Si2MoP12Pt4Se2 (P-1), Se migration by the interstitial mechanism, path: the easiest by ML-r2SCAN+rVV10 on a learned potential's paths => migration energy 0.92 eV